ML-r2SCAN+rVV10 gives a P4/mmm PdHg (110)/Cmce P (010) junction (remark: this method failed a lab check) a work of separation of 0.93 J/m².
ML-r2SCAN+rVV10 gives a P6/mmm LaGa<sub>2</sub> (10-11)/Fd-3m MgIn<sub>2</sub>S<sub>4</sub> (100) junction, coincidence cell 2 (remark: this method failed a lab check) a work of separation of 1.60 J/m².
ML-r2SCAN+rVV10 predicts that a Fmmm Cs<sub>2</sub>P<sub>3</sub> (001)/Fm-3m CaO (100) junction (remark: this method failed a lab check) has a work of separation of 0.15 J/m².
ML-r2SCAN+rVV10 gives a P-3m1 Tm<sub>2</sub>O<sub>2</sub>S (0001)/Fm-3m PbSe (110) junction, coincidence cell 3 (remark: this method failed a lab check) a work of separation of 0.44 J/m².
ML-r2SCAN+rVV10 predicts that Fm-3m Co(100) on F-43m InAs(100) (remark: this method failed a lab check) has a work of separation of 2.52 J/m².
ML-r2SCAN+rVV10 gives an I4<sub>1</sub>/amd HfSiO<sub>4</sub> (101)/I-42m Cu<sub>2</sub>CdGeSe<sub>4</sub> (001) junction (remark: this method failed a lab check) a work of separation of 0.79 J/m².
ML-r2SCAN+rVV10 gives Fm-3m YB12(110) on Pm-3m ZrRh3(110) (remark: this method failed a lab check) a work of separation of 5.32 J/m².
ML-r2SCAN+rVV10 gives a R-3m Sr<sub>3</sub>P<sub>2</sub>O<sub>8</sub> (01-12)/P4<sub>2</sub>/mnm MgF<sub>2</sub> (110) junction (remark: this method failed a lab check) a work of separation of 0.90 J/m².